Learned estimates of DFT results for real and hypothetical materials.

Calculations on K$_2$AcLaS$_4$ (#8) with ML-r2SCAN yield a hole effective mass of 1.91 mₑ.
With ML-r2SCAN, we obtain for Zn$_{0.53}$Pb$_{0.32}$Sn$_{0.12}$Ga$_{0.03}$O$_x$ glass (remark: a learned potential made the glass) a static relative permittivity ε$_r$ of 16.5.
Calculations on the AlInN$_2$(100) [wurtzite (11-20)]/Li$_2$O(111) interface with ML-r2SCAN+rVV10 with HSE06 band edges yield an E$_v$(AlInN$_2$) - E$_v$(Li$_2$O) of 1.65 eV.
With ML-r2SCAN, we obtain for KLa2AuO5 (P4/mbm) (remark: without LO-TO splitting) a top zone-centre optical mode of 656 1/cm.
Calculations on Ra$_4$Zr$_3$TiO$_{12}$ (#107) with ML-HSE06 (remark: without LO-TO splitting) yield a top zone-centre optical mode of 766 1/cm.
With ML-r2SCAN+U, we obtain for the (100) facet of CuNiV$_4$O$_{12}$ (#5) a specific surface energy of 0.60 J m⁻².
With ML-HSE06, we obtain for La$_4$Al$_4$Si$_4$Te$_3$S (#156) a predicted bandgap energy of 0.05 eV.
With ML-r2SCAN, we obtain for Ag$_3$AuS$_2$ (#72) (remark: without LO-TO splitting) a top zone-centre optical mode of 344 1/cm.